Approximate values from a learned model for real and hypothetical materials.

| Formula | Functional | Interface energy [J/m²] |
|---|---|---|
| La3Sn7/GaN(0001) interface | ML-r²SCAN | 0.96 |
| Y3Si5/α-Ga2O3(0001) interface | ML-r²SCAN | -4.07 |
| Er3Si5/c-BN(001) interface | ML-r²SCAN | 2.86 |
| VNi3/AlGaSb2(001) interface | ML-r²SCAN | 0.66 |
| HfSi on c-BN(001) | ML-r²SCAN | 2.90 |
| ScRu/InAlAs2(110) interface | ML-r²SCAN | -0.42 |
| LaZn/InP(110) interface | ML-r²SCAN | -1.90 |
| ScNiSi/O-terminated diamond(110) interface | ML-r²SCAN | -2.61 |